Cs2AgGe3Sb [P213], Cs vacancy, in the growth that favours it most by ML-r²SCAN+rVV10 with HSE06 band edges (remark: further charges may be stable) → defect formation energy E^f for a mid-gap Fermi level 0.63 eV
Ba3W2O9 [No. 15], V_{W} defect, in the growth that favours it most by ML-r²SCAN with HSE06 band edges (remark: further charges may be stable) → defect formation energy E^f for a mid-gap Fermi level 4.05 eV
Ag2CdSnS4 [Pc], Cr on Sn's site, in the growth that favours it most by ML-r²SCAN+rVV10 with HSE06 band edges (remark: further charges may be stable) → defect formation energy E^f for a mid-gap Fermi level 1.24 eV
ordered Hg0.5Cd0.5Te [No. 115], Dy_{Cd} defect, in the growth that favours it most by ML-r²SCAN+rVV10 with HSE06 band edges (remark: further charges may be stable) → defect formation energy E^f for a mid-gap Fermi level 0.82 eV
MgSiAsP [I212121], interstitial Li by an ML model of the study of a defect (r²SCAN, against HSE06's band edges) (remark: further charges may be stable) → defect formation energy (DFE) with EF at the center of the band gap, under defect-favoring growth conditions 0.53 eV
Cu2BeSnSe4 [No. 82], Be_{Cu} defect, in the growth that favours it most by ML-r²SCAN with HSE06 band edges (remark: further charges may be stable) → defect formation energy E^f for a mid-gap Fermi level 0.56 eV
SiC [No. 186], As_{Si} defect by an ML model of the study of a defect (r²SCAN, against HSE06's band edges) (remark: further charges may be stable) → defect formation energy (DFE) with EF at the center of the band gap, under defect-favoring growth conditions 1.60 eV
KSiSnO6 [No. 8], Mg_{Sn} defect, in the growth that favours it most by ML-r²SCAN with HSE06 band edges (remark: further charges may be stable) → defect formation energy E^f for a mid-gap Fermi level 1.22 eV
ScGaO3 [Pm-3m], F on O's site, in the growth that favours it most by ML-r²SCAN with HSE06 band edges (remark: further charges may be stable) → defect formation energy E^f for a mid-gap Fermi level -0.56 eV
Sn3ZrO8 [No. 71], O_{i} defect by an ML model of the study of a defect (r²SCAN, against HSE06's band edges) (remark: further charges may be stable) → defect formation energy (DFE) with EF at the center of the band gap, under defect-favoring growth conditions 3.31 eV
PtIn6Ge2O9 [No. 225], Al_{Ge} defect, in the growth that favours it most by ML-r²SCAN with HSE06 band edges (remark: further charges may be stable) → defect formation energy E^f for a mid-gap Fermi level 0.40 eV
MgBe3Se4 [No. 115], As_{Se} defect by an ML model of the study of a defect (r²SCAN, against HSE06's band edges) (remark: further charges may be stable) → defect formation energy (DFE) with EF at the center of the band gap, under defect-favoring growth conditions 0.65 eV
CdGa4Sb4Se [No. 160], Ga_{Cd} defect, in the growth that favours it most by ML-r²SCAN+rVV10 with HSE06 band edges (remark: further charges may be stable) → defect formation energy E^f for a mid-gap Fermi level 0.46 eV
Ga2SiS [No. 122], H_{i} defect, in the growth that favours it most by ML-r²SCAN with HSE06 band edges (remark: further charges may be stable) → defect formation energy E^f for a mid-gap Fermi level 1.60 eV
Bi2TeS2 [No. 166], Te_{S} defect, in the growth that favours it most by ML-r²SCAN+rVV10 with HSE06 band edges (remark: further charges may be stable) → defect formation energy E^f for a mid-gap Fermi level 0.04 eV
Sc4AlGa3Se4S8 [No. 82], H_{i} defect, in the growth that favours it most by ML-r²SCAN with HSE06 band edges (remark: further charges may be stable) → defect formation energy E^f for a mid-gap Fermi level 1.20 eV
Mg2SiO4 [No. 74], B_{Si} defect by an ML model of the study of a defect (r²SCAN, against HSE06's band edges, with one trapped carrier's self-interaction removed) (remark: further charges may be stable) → defect formation energy (DFE) with EF at the center of the band gap, under defect-favoring growth conditions 1.37 eV
ordered Mg0.5Zn0.5O [No. 156], Li_{Zn} defect, in the growth that favours it most by ML-r²SCAN with HSE06 band edges (remark: further charges may be stable) → defect formation energy E^f for a mid-gap Fermi level 0.75 eV
ZnMo2O7 [No. 4], Re_{Mo} defect by an ML model of the study of a defect (r²SCAN, against HSE06's band edges) (remark: further charges may be stable) → defect formation energy (DFE) with EF at the center of the band gap, under defect-favoring growth conditions 0.83 eV
AgScZrS4 [No. 74], Sc_{S} defect by an ML model of the study of a defect (r²SCAN+rVV10, against HSE06's band edges) (remark: further charges may be stable) → defect formation energy (DFE) with EF at the center of the band gap, under defect-favoring growth conditions 2.35 eV
LaY3O6 [Ia-3], interstitial H by an ML model of the study of a defect (r²SCAN, against HSE06's band edges) (remark: further charges may be stable) → defect formation energy (DFE) with EF at the center of the band gap, under defect-favoring growth conditions 0.79 eV
InAsO4 [No. 63], F_{O} defect, in the growth that favours it most by ML-r²SCAN with HSE06 band edges (remark: further charges may be stable) → defect formation energy E^f for a mid-gap Fermi level 0.01 eV
Nb2Co2GaBi [No. 2], Mg_{Co} defect, in the growth that favours it most by ML-r²SCAN+rVV10 with HSE06 band edges (remark: further charges may be stable) → defect formation energy E^f for a mid-gap Fermi level 2.64 eV
MoN2 [No. 187], Se_{N} defect by an ML model of the study of a defect (r²SCAN, against HSE06's band edges) (remark: further charges may be stable) → defect formation energy (DFE) with EF at the center of the band gap, under defect-favoring growth conditions 5.77 eV